Rough figures, taken from calculations and perturbed at random

{"formula": "monoclinic HfO2", "case": "Lu on Hf's site next to S on O's site", "xc": "approximate HSE06", "remark": "a level of Lu_Hf–S_O may be missing", "ε(+3/+1) above the valence band maximum [eV]": 1.74}